# Approximate values from a learned model for real and hypothetical materials

ML-r²SCAN gives KTbO2 [I4_1/amd] (T = 300 K) a frequency ω at which the normalized cumulative κ_L reaches 50% of 56 cm^-1.
ML-r²SCAN gives RaHfO3 [Pnma] an intensity of the strongest IR band of 1096 km/mol.
ML-r2SCAN+rVV10 predicts that the Cd(0001)/matlockite-type LaOCl(001) interface (remark: this method failed a lab check) has an equilibrium wetting angle θ_eq of 110 degrees.
ML-r²SCAN gives V3Cr8Al [P3m1] a reflectance at 550 nm of 63 %.